Formula; Symmetry; Method; Result
(10-10) NiMnTe2 surface; P-3m1, trigonal; ML-r²SCAN; surface formation energy 0.52 J/m^2
Li2CrTi2S6; C2/m, monoclinic; ML-r²SCAN; direction-averaged coefficient of linear thermal expansion (CLTE) at 300 K 20.0 ppm/K